Estimated by a model fitted to DFT

Compound & Space group & Case & Functional & Remark & Result \\
\hline
diamond (C) & - & single Cu interstitial in the first coordination shell of the Be_i defect & ML-estimated HSE06 & shallow levels aren't counted & +1/0 thermodynamic level (from VBM) 3.16 eV \\
cubic BAs & - & Zr on B's site next to a vacancy of As & estimated HSE06 & - & binding energy (positive if they attract) (Fermi level at mid-gap) 2.31 eV \\
2H-WSe2 & P63/mmc & Be_W substitution beside boron substituting for tungsten & estimated HSE06 & shallow levels aren't counted & -2/-3 ionization level above the VBM 1.15 eV \\
3C-SiC & - & complex of N on the C site and substitutional S on the C sublattice & ML-estimated HSE06 & - & E_B (neutral) -0.11 eV \\
wurtzite GaN & - & Si on Ga's site next to Sr on Ga's site & ML-estimated HSE06 & - & binding energy of the complex formed via Si_Ga(+1) + Sr_Ga(0) → Si_Ga–Sr_Ga(+1) 0.45 eV \\
beta-Ga2O3 & C2/m & single Be atom replacing Ga in the first coordination shell of B on the Ga sublattice & surrogate HSE06 & shallow levels aren't counted & position of the 0/-1 level above the VBM 1.37 eV \\
Ge-I & - & nearest-neighbour pair of a single Br atom replacing Ge and Sb substituting for Ge & ML-HSE06 & - & binding energy (Fermi level at the conduction band's bottom) 0.82 eV \\
Y3Al5O12 & - & interstitial Cr atoms with charge 0, garnet & ML-predicted HSE06 & - & long-range migration barrier 0.63 eV \\